Machine-learning estimates, not calculations

HfO₂ (Pca2₁), P_{O}-Hᵢ pair by ML-HSE → E_bind (positive if bound) for P_{O}••••••• + Hᵢ• -> (P_{O}–Hᵢ)•••••••• -1.03 eV
β-Ga₂O₃, migration of the Lu interstitial, 3+ charge state by estimated r²SCAN → migration barrier 1.24 eV
ordered Hf₀.₅Zr₀.₅O₂ (Pc), Ti_{Zr}-Coᵢ pair, ordered alloy phase by ML-estimated HSE → E_bind (positive if bound) for EF at the CBM 0.23 eV
3C-SiC (F-43m), B on C's site next to Be on Si's site by ML-HSE → E_bind (positive if bound) for neutral defects 1.7 eV
quartz (SiO₂) (P3₂21), P_{Si}-Re_{Si} pair by surrogate HSE (remark: shallow levels aren't counted) → (2−/−) double acceptor level above the valence band 7.22 eV
wurtzite AlN, Be_{Al}-Ta_{Al} pair by ML-predicted HSE → E_bind (positive if bound) for Be_{Al}′ + Ta_{Al}•• -> (Be_{Al}–Ta_{Al})• 1.23 eV
α-quartz GeO₂ (P3₁21), Clᵢ-Clᵢ pair by estimated HSE (remark: shallow levels aren't counted) → (2−/0) transition level above the valence band 4.53 eV
diamond cubic Si (Fd-3m), interstitial Cu next to interstitial H by ML-estimated HSE → E_bind (positive if bound) for EF at the CBM 1.18 eV
wurtzite ZnO (P63mc), Cu on Zn's site next to Fe on Zn's site by estimated HSE → E_bind (positive if bound) for Cu_{Zn}× + Fe_{Zn}× -> (Cu_{Zn}–Fe_{Zn})× 0.24 eV
diamond-cubic Ge, migration of the Br interstitial, 3+ charge state by ML-estimated r²SCAN → migration barrier 1.63 eV
theta-Al₂O₃ (C2/m), Zr dopant on an Al site adjacent to a vanadium interstitial by estimated HSE → E_bind (positive if bound) for Zr_{Al}× + vanadiumᵢ× -> (Zr_{Al}–vanadiumᵢ)× 1.31 eV
m-ZrO₂, Crᵢ-Nᵢ pair by ML-HSE → E_bind (positive if bound) for Crᵢ•• + Nᵢ× -> (Crᵢ–Nᵢ)•• 1.03 eV
beta-Si₃N₄, O_{N}-Crᵢ pair by ML-predicted HSE → E_bind (positive if bound) for EF at midgap 0.21 eV
rhombohedral YOF, migration of the Ru interstitial, 1+ charge state by surrogate HSE → migration barrier 2.15 eV
wurtzite GaN, Ta_{Ga}-Naᵢ pair by surrogate HSE (remark: shallow levels aren't counted) → (+/2+) double donor level above the valence band 2.42 eV
cubic BN, C_{B}-In_{B} pair by estimated HSE (remark: shallow levels aren't counted) → (−/+) transition level above the valence band 4.83 eV
CuAu-I ordered In₀.₅Ga₀.₅As, B_{In}-Cᵢ pair, ordered alloy phase by ML-predicted HSE (remark: shallow levels aren't counted) → (+/2+) double donor level above the valence band 0.3 eV
rutile TiO₂, migration of the Ni interstitial, 1+ charge state by surrogate r²SCAN → migration barrier 0.44 eV
2H-WSe2 (P63/mmc), Al on W's site next to Zr on W's site by surrogate HSE → E_bind (positive if bound) for neutral defects 0.47 eV
rutile SnO₂, Nb_{Sn}-Se_{O} pair by ML-estimated HSE → E_bind (positive if bound) for Nb_{Sn}• + Se_{O}•••• -> (Nb_{Sn}–Se_{O})••••• -0.71 eV
fluorite CaF₂, Al_{Ca}-Na_{Ca} pair by ML-HSE (remark: shallow levels aren't counted) → (0/+) donor level above the valence band 0.99 eV
rhombohedral LaAlO₃, Fe_{Al}-Oᵢ pair by ML-estimated HSE (remark: shallow levels aren't counted) → (+/2+) double donor level above the valence band 0.5 eV